However they are worded, all statements below give machine-learned estimates of the named method's results, not calculations or measurements. Some random noise has been added.

The relaxed film-substrate work of separation that ML-estimated r2SCAN+rVV10 assigns to the NiAl (110)/YB$_2$ (10$\bar{1}$1) interface after the addition of 4.2e14 chlorine atoms per square centimetre (remark: this method has passed no lab check, and failed one on pairs that react) is 0.4 J m-2.
Applied to a Bi substitutional on S adjacent to a Hf substitutional on W (Bi_S–Hf_W) in 2H-WS2, ML-estimated DFT-HSE06 gives the pairing energy for neutral defects (energy cost of separating the pair) as 0.28 eV.
ML-estimated DFT-r2SCAN segregation energy (best interface site versus semiconductor bulk, negative values favour pile-up) for the Y$_3$Si$_5$/Ge (111) interface with the O_i defect (remark: an idealized interface): -3.4 eV.
Method: ML-estimated DFT-r2SCAN; property: solute segregation energy (energy with the dopant at its preferred interface site less that with it in the semiconductor); structure: beryllium occupying one Si site placed at the a-Y$_{0.8}$Al$_{0.2}$O$_{1.5}$-on-Si (100) interface (remark: an idealized interface; a learned potential made the glass); value: -1.73 eV.
With ML-estimated DFT-r2SCAN, the segregation energy (negative when the best interface site is more stable than a site inside the semiconductor) for hafnium at an interstitial site placed at the HfSn-on-Si (100) interface (remark: an idealized interface) is -3.0 eV.
Question: For substitutional Bi adjacent to substitutional N (Bi_{Ge}–N_{Ge}) in Ge, what is the binding energy of the complex (isolated defects minus complex) for neutral pair from neutral constituents in ML-estimated DFT-HSE06? Answer: 1.5 eV.
In the ML-estimated r2SCAN+rVV10 description of Al (111) deposited over 14.4 atoms of sulfur per square nanometre on Ti-terminated TiB$_2$ (0001) (remark: this method has passed no lab check, and failed one on pairs that react), the impurity-modified work of separation is 1.9 J m-2.
This section concerns a complex of the Zn interstitial and the F interstitial (Zn(i)–F(i)) in diamond cubic silicon, whose binding energy (positive if they attract) (between neutral defects) in ML-estimated DFT-HSE06 is 0.98 eV.
